Estimates for ideal, clean interfaces

{"compound": "cubic La(110)/cubic V₃Si(110) interface", "method": "surrogate r²SCAN+rVV10", "separation work [J m⁻²]": 3.06}
{"compound": "tetragonal MoSi₂(101)/half-Heusler YPtSb(110) interface", "method": "surrogate r²SCAN+rVV10", "remark": "this method failed a lab check: work of separation", "separation work [J m⁻²]": 2.22}
{"compound": "P-62m Pd2Si(10-10) on P4/mbm RbAlF4(111)", "method": "surrogate r²SCAN+rVV10", "remark": "this method failed a lab check: work of separation", "separation work [J m⁻²]": 0.4}
{"compound": "tetragonal TeO₂(110)/rhombohedral Bi₂Te₃(0001) interface", "method": "surrogate r²SCAN+rVV10", "separation work [J m⁻²]": 0.19}
{"compound": "spinel Co₃O₄(100)/monoclinic Ga₂Se₃(010) interface", "method": "surrogate r²SCAN+rVV10", "separation work [J m⁻²]": 1.57}
{"compound": "orthorhombic PdS₂(001)/cubic Ba₂MgWO₆(100) interface", "method": "surrogate r²SCAN+rVV10", "separation work [J m⁻²]": 0.66}
{"compound": "trirutile MgSb₂O₆(001)/cubic CdTe(100) interface", "method": "surrogate r²SCAN+rVV10", "separation work [J m⁻²]": 0.82}
{"compound": "cubic Ir(100)/hexagonal VB₂(10-12) interface", "method": "surrogate r²SCAN+rVV10", "separation work [J m⁻²]": 5.7}
{"compound": "orthorhombic Bi₂TeO₆(010)/rock-salt KF(100) interface", "method": "surrogate r²SCAN+rVV10", "separation work [J m⁻²]": 0.75}
{"compound": "I4/mcm Co2B(211) on P4/nmm ZrSiSe(001)", "method": "surrogate r²SCAN+rVV10", "separation work [J m⁻²]": 1.22}
{"compound": "Pm-3m CoAl(110) on Pnma Cr3C(010)", "method": "surrogate r²SCAN+rVV10", "separation work [J m⁻²]": 4.92}
{"compound": "orthorhombic Zn₂SnO₄(001) [spinel (100)]/orthorhombic Ba₂PdF₆(100) interface", "method": "surrogate r²SCAN+rVV10", "separation work [J m⁻²]": 1.31}
{"compound": "body-centered tetragonal In(110)/tetragonal Ba₂PbO₄(112) interface", "method": "surrogate r²SCAN+rVV10", "remark": "this method failed a lab check: work of separation", "separation work [J m⁻²]": 1.46}
{"compound": "cubic HfRu(100)/C49 ZrSi₂(010) interface", "method": "surrogate r²SCAN+rVV10", "separation work [J m⁻²]": 5.1}
{"compound": "orthorhombic GeS(100)/trigonal SnS₂(0001) interface", "method": "surrogate r²SCAN+rVV10", "separation work [J m⁻²]": 0.35}
{"compound": "Pm-3m TbHg(100) on Pnma Cr3C(011)", "method": "surrogate r²SCAN+rVV10", "separation work [J m⁻²]": 3.83}
{"compound": "tetragonal K₂MgH₄(001)/rhombohedral NaInS₂(10-14) interface", "method": "surrogate r²SCAN+rVV10", "separation work [J m⁻²]": 0.53}
{"compound": "fcc Au(110)/MAX-phase Zr₂InN(0001) interface", "method": "surrogate r²SCAN+rVV10", "separation work [J m⁻²]": 3.84}
{"compound": "cubic Fe(100)/body-centered tetragonal In(110) interface", "method": "surrogate r²SCAN+rVV10", "separation work [J m⁻²]": 2.73}
{"compound": "hexagonal Pd₂Si(10-10)/rhombohedral SbI₃(10-11) interface", "method": "surrogate r²SCAN+rVV10", "remark": "this method failed a lab check: work of separation", "separation work [J m⁻²]": 1.12}
{"compound": "orthorhombic Cr₃C₂(001)/rhombohedral LaCuO₂(11-20) interface", "method": "surrogate r²SCAN+rVV10", "remark": "this method failed a lab check: work of separation", "separation work [J m⁻²]": 1.33}
{"compound": "RuAl(110)/SiC(110) (zinc blende structure)", "method": "surrogate r²SCAN+rVV10", "remark": "this method failed its lab check", "ideal work of separation (W_sep) [J m⁻²]": 3.71}
{"compound": "CrB-type NiB(010)/rhombohedral RbNdSe₂(10-11) interface", "method": "surrogate r²SCAN+rVV10", "remark": "this method failed a lab check: work of separation", "separation work [J m⁻²]": 0.61}
{"compound": "CsCl-type NdZn(111)/cubic PtSn₂(111) interface", "method": "surrogate r²SCAN+rVV10", "separation work [J m⁻²]": 2.12}